Machine-learned estimates follow: all values approximate what the named method would give, and none is a calculation or measurement. Some random noise has been added.

For the E_b (positive means attraction) for neutral defects of Co on B's site next to interstitial B in BN (F-43m), ML-HSE06 yields about 1.63 eV.
ML-HSE06 predicts the pairing energy for neutral pair from neutral constituents (isolated defects minus complex) for Naᵢ–Agᵢ in 3C-silicon carbide (F4̄3m, No. 216) to be about 2.3 eV.
For a complex of a B interstitial and a Pt interstitial in molybdenite (MoS2) (P6_3/mmc), the ML-HSE06 association energy (positive means attraction) for neutral defects is 0.9 eV.
With ML-HSE06, the E$_{bind}$ for neutral defects (isolated defects minus complex) for the Sr$_{Ge}$–Sc$_{Ge}$ complex in quartz-type GeO$_{2}$ is 1.4 eV.
In ML-HSE06, the binding energy (positive if they attract) (between neutral defects) associated with the Si(Ga)-P(O) complex in beta-Ga2O3 is 0.9 eV.
